ML estimates for real and hypothetical materials (not calculations):

Li3ZnCO7Nb [P21, #4] was studied in ML-r2SCAN, where its splitting of the top two valence bands equals 0.005 eV.
Be4AsNBr2 [I-4, #82] was studied in ML-r2SCAN, where its splitting of the top two valence bands equals 0.021 eV.
Within ML-r2SCAN+rVV10, cadmium bromide [R-3m, #166] is found to have a splitting of the top two valence bands of 0.002 eV.
barium titanium sulfide [P4/mbm, #127] was studied in ML-r2SCAN, where its splitting of the top two valence bands equals 0.011 eV.
ordered Hf0.875Ti0.125O2 [P-1, #2] was studied in ML-r2SCAN, where its splitting of the top two valence bands equals 0.033 eV.
Within ML-r2SCAN+rVV10, C16H13N3O5S [P-1] is found to have a splitting of the top two valence bands of 0.069 eV.
Within ML-r2SCAN, InTl2CsF6 [R-3, #148] is found to have a splitting of the top two valence bands of 0.088 eV.
Within ML-r2SCAN+rVV10, KBaPdTaO6 [P63mc] is found to have a splitting of the top two valence bands of 0.000 eV.
SbB7O12 [P1, #1] was studied in ML-r2SCAN, where its splitting of the top two valence bands equals 0.516 eV.
Y2SrF8 [C2/m, #12] was studied in ML-r2SCAN, where its splitting of the top two valence bands equals 0.093 eV.
BaBe3ScAlO7 [P1] was studied in ML-r2SCAN, where its splitting of the top two valence bands equals 0.036 eV.
Within ML-r2SCAN+rVV10, RbSSiAs [Pnma, #62] is found to have a splitting of the top two valence bands of 0.004 eV.
Within ML-r2SCAN, SrAg4Se3 [Cmcm] is found to have a splitting of the top two valence bands of 0.080 eV.
Within ML-r2SCAN+rVV10, BaRbBr3 [R-3, #148] is found to have a splitting of the top two valence bands of 0.002 eV.
Within ML-r2SCAN+rVV10, C6H10Cl6O2 [P21/c] is found to have a splitting of the top two valence bands of 0.000 eV.
TaSn2O6 [C2/m, #12] was studied in ML-r2SCAN+rVV10, where its splitting of the top two valence bands equals 1.940 eV.
Within ML-r2SCAN+U, ScSnF6 [R-3, #148] is found to have a splitting of the top two valence bands of 2.244 eV.
GeLaAgSe3 [Pnma] was studied in ML-r2SCAN, where its splitting of the top two valence bands equals 0.002 eV.
IrLi2NaH6 [P-42m, #111] was studied in ML-r2SCAN, where its splitting of the top two valence bands equals 0.003 eV.
Within ML-r2SCAN+rVV10, Cr2H20Se11S11O6 [P1, #1] is found to have a splitting of the top two valence bands of 0.169 eV.
Cs2KErAs2 [Ibam] was studied in ML-r2SCAN+rVV10, where its splitting of the top two valence bands equals 0.484 eV.
NpK2CsO5 [Immm, #71] was studied in ML-r2SCAN, where its splitting of the top two valence bands equals 0.066 eV.
Be7Mg24CaS32 [I-42m, #121] was studied in ML-r2SCAN, where its splitting of the top two valence bands equals 0.002 eV.
Within ML-r2SCAN, MgAu2Se4O16 [C2/m, #12] is found to have a splitting of the top two valence bands of 0.050 eV.
Within ML-r2SCAN, Ba2BN2F [R-3m, #166] is found to have a splitting of the top two valence bands of 0.014 eV.
Within ML-r2SCAN+rVV10, Y2O2S [Ibam] is found to have a splitting of the top two valence bands of 0.335 eV.
Ge14H9Cl2MoO [P21] was studied in ML-r2SCAN+rVV10, where its splitting of the top two valence bands equals 0.009 eV.
rubidium tetrachlorozincate [Pna21, #33] was studied in ML-r2SCAN+rVV10, where its splitting of the top two valence bands equals 0.001 eV.
Within ML-r2SCAN, AlNdSrGeO6 [P4/n, #85] is found to have a splitting of the top two valence bands of 0.000 eV.
Bi2Po2S [R-3m] was studied in ML-r2SCAN+rVV10, where its splitting of the top two valence bands equals 0.690 eV.
Within ML-r2SCAN, HfCs2TeO6 [Fm-3m, #225] is found to have a splitting of the top two valence bands of 0.000 eV.
TaCu2RbTe4 [Ama2, #40] was studied in ML-r2SCAN+rVV10, where its splitting of the top two valence bands equals 0.068 eV.